Rough figures, taken from calculations and perturbed at random

Within approximate HSE06, O-site F neighboring Hf-site Sr (FO–SrHf) in polar orthorhombic hafnia [Pca21, no. 29] is found to have a transition level ε(-/3-) measured from the VBM of 5.46 eV.